Machine-learning estimates, not calculations

When a Pd4S(001)/MgCl2(0001) stack is calculated with estimated r²SCAN+rVV10 (remark: this method failed a lab check: work of separation), the work of separation is 0.43 J/m².

When Mg(0001) bonded to TiO2-terminated BaTiO3(001) is calculated with estimated r²SCAN+rVV10 (remark: this method failed a lab check: a work of adhesion's change between two substrates), the work of separation is 1.61 J/m².